Estimates for ideal, clean interfaces

Fd-3m MgRh2O4(100) on C2/m BiSe2(100) | ML-r²SCAN+rVV10 | interface separation energy 1.4 J/m^2